crystal & method & remark & result \\
\hline
a-Be0.6Sr0.4O/4H-SiC gate stack & ML-r²SCAN with hybrid band edges & a learned potential made the glass; this method failed a lab check & conduction band lineup (Be0.6Sr0.4O1 measured from 4H-SiC) 0.5 eV \\
a-Nd0.6Zr0.4O1.7/4H-SiC gate stack & ML-r²SCAN with hybrid band edges & a learned potential made the glass; this method failed a lab check; 4f levels left out & conduction band lineup (Nd0.6Zr0.4O1.7 measured from 4H-SiC) 0.2 eV \\
a-Ge0.6Hf0.4O1.22N0.52/monolayer MoTe2 gate stack & ML-r²SCAN with hybrid band edges & a learned potential made the glass; this method failed a lab check & conduction band lineup (Ge0.6Hf0.4O1.22N0.52 measured from MoTe2) 0.7 eV \\
a-Hf0.6Ti0.4O1.45N0.36/4H-SiC gate stack & ML-r²SCAN with hybrid band edges & a learned potential made the glass; this method failed a lab check & conduction band lineup (Hf0.6Ti0.4O1.45N0.36 measured from 4H-SiC) -0.3 eV \\
a-Ca0.7Si0.3O1.11N0.12/4H-SiC gate stack & ML-r²SCAN with hybrid band edges & a learned potential made the glass; this method failed a lab check & conduction band lineup (Ca0.7Si0.3O1.11N0.12 measured from 4H-SiC) 0.4 eV \\
a-Sm0.9Si0.1O1.55/GaN gate stack & ML-r²SCAN with hybrid band edges & a learned potential made the glass; this method failed a lab check; 4f levels left out & conduction band lineup (Sm0.9Si0.1O1.55 measured from GaN) 1.6 eV \\
a-DyAlO3/GaN gate stack & ML-r²SCAN with hybrid band edges & a learned potential made the glass; this method failed a lab check; 4f levels left out & conduction band lineup (DyAlO3 measured from GaN) 1.9 eV \\
a-Al0.5B0.5O0.33N0.78/monolayer WS2 gate stack & ML-r²SCAN with hybrid band edges & a learned potential made the glass; this method failed a lab check & conduction band lineup (Al0.5B0.5O0.33N0.78 measured from WS2) 1.8 eV \\
a-Sm2O3/SiGe gate stack & ML-r²SCAN with hybrid band edges & a learned potential made the glass; this method failed a lab check; 4f levels left out & conduction band lineup (Sm2O3 measured from SiGe) 1.8 eV \\
a-TiO1.71N0.19/monolayer MoSe2 gate stack & ML-r²SCAN with hybrid band edges & a learned potential made the glass; this method failed a lab check & conduction band lineup (Ti1O1.71N0.19 measured from MoSe2) -0.1 eV \\
amorphous Al0.5Hf0.5O1.07N0.46 on GaN & ML-r²SCAN with hybrid band edges & a learned potential made the glass; this method failed a lab check & conduction band lineup (Al0.5Hf0.5O1.07N0.46 measured from GaN) 1.5 eV \\
a-CaO/4H-SiC gate stack & ML-r²SCAN with hybrid band edges & a learned potential made the glass; this method failed a lab check & conduction band lineup (CaO measured from 4H-SiC) -0.6 eV \\
a-ZrO2/Ga2AsSb gate stack & ML-r²SCAN with hybrid band edges & a learned potential made the glass; this method failed a lab check & conduction band lineup (ZrO2 measured from Ga2AsSb) 1.9 eV \\
a-Si0.7Pr0.3O1.85/GaN gate stack & ML-r²SCAN with hybrid band edges & a learned potential made the glass; this method failed a lab check; 4f levels left out & conduction band lineup (Si0.7Pr0.3O1.85 measured from GaN) 3.2 eV \\
amorphous HfO2 on In2AsP & ML-r²SCAN with hybrid band edges & a learned potential made the glass; this method failed a lab check & conduction band lineup (HfO2 measured from In2AsP) 3.0 eV \\
amorphous P0.8Sc0.2O2.3 on monolayer MoS2 & ML-r²SCAN with hybrid band edges & a learned potential made the glass; this method failed a lab check & conduction band lineup (P0.8Sc0.2O2.3 measured from MoS2) 3.0 eV \\